# A fitted model's guesses for materials that may not exist (not first-principles results)

Formula & Space group & Functional & Hole mass [m_e] \\
\hline
CsRhH4 & C2/c & ML-r2SCAN & 1.32 \\